# Predictions of a model fitted to DFT for materials that may not exist

amorphous SiO2/HfO2 with an oxide layer of 50% P and 50% W by ML-r²SCAN (remark: a learned potential made the glass; this method failed a lab check; the HfO2 is largely crystalline) => change in threshold voltage -0.353 V
Cs₂Se₃ in C2/m, neutral vacant Se site (Va_Se), Se-rich by ML-r2SCAN+rVV10 => E_f 0.66 eV
CdZnGa3As3S2 in P-1, (110) surface by ML-RPBE => OOH adsorption energy (RPBE) 3.76 eV
AgAl₆Ir₂La₃ in P4₂/mnm by ML-r2SCAN, quasi-harmonic to first order => r2SCAN-calculated average linear thermal expansivity at T = 300 K 10.0 ×10⁻⁶ K⁻¹
Ga₀.₁₇Sb₀.₂₂Te₀.₁₃Se₀.₄₈ glass by ML-r2SCAN with HSE06's shift (remark: a learned potential made the glass; this method failed a lab check) => predicted optical band gap (Tauc) 1.24 eV
crystalline AgMo/amorphous ZrO₂ gate stack by ML-r²SCAN (remark: a learned potential made the glass) => unrelaxed work of separation 1.58 J m-2
MgTe₁₆Zn₁₅ in P3̄m1 by ML-r²SCAN => ΔHf -0.54 eV/atom
amorphous Al54Hf46 oxynitride with 32% N by ML-r2SCAN with HSE06's shift (remark: a learned potential made the glass; this method failed a lab check) => predicted optical band gap (Tauc) 4.04 eV